AcHAt2 (P2_1) was studied in ML-r²SCAN+rVV10, where its hole mass equals 1.53 m_e.
Within ML-r²SCAN+rVV10, CaMg3Zn4In2Cl18 (Pm) is found to have a hole mass of 4.0 m_e.
Within ML-DFT (r2SCAN), YPdHoSe3 (Cmcm) is found to have a hole mass of 0.60 m_e.
Gd3Al11Se21 (R-3) was studied in ML-DFT (r2SCAN), where its hole mass equals 2.05 m_e.
Within ML-DFT (r2SCAN), ZnIrTeO6 (P-31c) is found to have a hole mass of 3.04 m_e.
CaZr2O2N2 (Pnma) was studied in ML-DFT (r2SCAN), where its hole mass equals 1.01 m_e.
Within ML-DFT (r2SCAN), Sr2V4Te3O18 (P-1) is found to have a hole mass of 4.6 m_e.
Ag2Ga2O3Se (C2) was studied in ML-HSE06 with spin-orbit coupling where it matters, averaged at 300 K, over all directions, where its mean hole mass in HSE06 equals 1.56 mₑ.
Sr6Ti3Ge2Pb4O24 (P-1) was studied in ML-r²SCAN, averaged at 300 K, over all directions, where its mean hole mass equals 3.09 mₑ.
Within ML-DFT (r2SCAN), Al4C2SeS (P3m1) is found to have a hole mass of 1.18 m_e.
Zr2MoO4(PO4)2 (Pbcn) was studied in ML-DFT (r2SCAN), where its hole mass equals 9.2 m_e.
Within ML-r²SCAN+rVV10, GaH9Rh4C18N2O13 (P-1) is found to have a hole mass of 8.5 m_e.